Rough figures, taken from calculations and perturbed at random.

We consider a defect pair of an aluminum-site vacancy and an oxygen-site vacancy in rhombohedral AlLaO3, for which the approximate PBE0 complex binding energy for (V_Al-V_O)^2- formed from V_Al^3- + V_O^1+ (positive if bound) is about 1.0 eV.
Result for GaSe on Mo0.25W0.75S2 (remark: this method failed a lab check: barrier for holes), approximate r2SCAN+rVV10 with HSE06 band edges level, valence band lineup (Mo0.25W0.75S2 measured from GaSe): 0.17 eV.
[approximate r²SCAN] The upper limit of the migration energy for three-dimensional diffusion for Br migration by the interstitial mechanism in YF3 (Pnma, orthorhombic, charge +1) is about 1.73 eV.
The approximate HSE06 (VASP, unrelaxed) number for the change in electron Schottky barrier height of In for Ge in the film (site 17, with 5 Ti, 1 Ge and 3 Si as neighbours) at a contact of amorphous Ti0.50(Si,Ge)0.50 on Si0.5Ge0.5, wide sample 3 is about -0.06 eV.
When diffusion of nitrogen-site carbon via nitrogen vacancies in orthorhombic Si2N2O (Cmc21, neutral charge state) is treated with approximate r²SCAN, the upper-bound estimate of the (1 0 0) in-plane migration energy barrier is about 4.99 eV.
For reference, the approximate HSE06 relative solute energy in bulk Si0.75Ge0.25 (solute in bulk Si taken as zero) for C substituting for Ge or Si at the Si0.75Ge0.25/Si(110) heterointerface (1.19×10¹⁴ atoms/cm²) (remark: the alloy is an ordered stand-in) is -0.07 eV.
We report the approximate HSE06 highest transition-state energy among solute hops for N migration by the vacancy mechanism in Al2O3 (R-3c, corundum, on O's site, paired with a vacancy of O, charge -1) (remark: At the highest saddle the closed shell isn't the lowest electronic state) as 4.71 eV.
With the approximate r²SCAN functional, the metastable (1-/2-) defect level above the top of the valence band for P on Si's site next to a vacancy of N in beta-Si3N4 (P63/m) (remark: P_Si–v_N can rearrange into a lower defect) works out to 3.7 eV.
The predicted change in electron Schottky barrier height for substitutional Se at the Ge site with 4 Ti and 2 Ge neighbours (site 12) on the amorphous side of the a-Ti0.50(Si,Ge)0.50/Si0.5Ge0.5 interface (wide sample 7), using approximate HSE06 with spin–orbit coupling, is -0.1 eV.
We report the approximate r²SCAN complex binding energy for (F_O-Hf_Al)^0 formed from F_O^1+ + Hf_Al^1- (positive if bound) for F on O's site next to Hf on Al's site in α-Al2O3 (R-3c) as 1.7 eV.
Approximate r2SCAN+rVV10 with HSE06 band edges puts the Ec − EF at the interface for orthorhombic SrGa2Te4(010) contacted by hexagonal Hf2S(10-10) (remark: this method failed a lab check: a barrier's change between two metals on one substrate) at about 0.03 eV.
Turning to a defect pair of a substitutional gallium impurity at the zirconium site and a substitutional germanium impurity at the zirconium site in monoclinic ZrO2 (P21/c), the approximate HSE06 complex binding energy for neutral defects (positive if bound) amounts to about 0.34 eV.
The approximate r²SCAN functional places the upper limit of the migration energy for three-dimensional diffusion for F_i migration in corundum Al2O3 (R-3c, 1+ charge state) (remark: At the highest saddle the closed shell isn't the lowest electronic state) at 2.46 eV.
